Estimates for ideal, clean interfaces

hexagonal tungsten diselenide (0001)/PbFCl-type calcium hydride bromide (001) by ML-estimated r²SCAN+rVV10 -> work of separation 0.2 J/m²
aluminum (111) deposited on BaO-terminated cubic perovskite-type barium stannate (001) by ML-estimated r²SCAN+rVV10 (remark: this method failed a lab check: a work of adhesion's change between two substrates) -> work of separation 1.1 J/m²
1T-PdTe₂ (0001)/hexagonal niobium nitride (101̄2) by ML-estimated r²SCAN+rVV10 -> work of separation 2.5 J/m²
cubic iridium triphosphide (100)/tetragonal Rb₂HgO₂ (001) by ML-estimated r²SCAN+rVV10 -> work of separation 0.3 J/m²
tetragonal Ca₄Sb₂O (001)/tetragonal tin dioxide (101) by ML-estimated r²SCAN+rVV10 -> work of separation 1.6 J/m²
cubic LaRu₂ (110)/tetragonal Ga₂AsP (100) [zincblende (110)] by ML-estimated r²SCAN+rVV10 (remark: this method failed a lab check: work of separation) -> work of separation 2.6 J/m²
Fm-3m LaS(100) on Fd-3m HfW2(100) by ML-estimated r²SCAN+rVV10 -> work of separation 2.2 J/m²
tetragonal Cs₂HgO₂ (001)/cubic strontium titanate (100) by ML-estimated r²SCAN+rVV10 -> work of separation 0.4 J/m²
cubic TiW (100) [bcc (100)]/tetragonal CuAu (101) by ML-estimated r²SCAN+rVV10 -> work of separation 3.5 J/m²
rhombohedral nickel subsulfide (101̄1)/rhombohedral copper aluminum oxide (011̄2) by ML-estimated r²SCAN+rVV10 (remark: this method failed a lab check: work of separation) -> work of separation 0.8 J/m²
hexagonal lanthanum (0001)/tetragonal silver gallium sulfide (101) by ML-estimated r²SCAN+rVV10 (remark: this method failed a lab check: work of separation) -> work of separation 2.2 J/m²
ZrSi2-type hafnium digermanide (001)/monoclinic arsenic telluride (001) by ML-estimated r²SCAN+rVV10 (remark: this method failed a lab check: work of separation) -> work of separation 1.1 J/m²
rhombohedral zinc metatitanate (0001)/trigonal BaMg₂P₂ (0001) by ML-estimated r²SCAN+rVV10 -> work of separation 1.6 J/m²
orthorhombic SrSn (001)/orthorhombic AgCu₂PS₄ (010) by ML-estimated r²SCAN+rVV10 (remark: this method failed a lab check: work of separation) -> work of separation 0.9 J/m²
zircon-type calcium chromate (100)/rhombohedral RbLaO₂ (0001) by ML-estimated r²SCAN+rVV10 -> work of separation 0.5 J/m²
cubic barium sulfide (100)/orthorhombic Si₂CN₄ (100) by ML-estimated r²SCAN+rVV10 -> work of separation 1.1 J/m²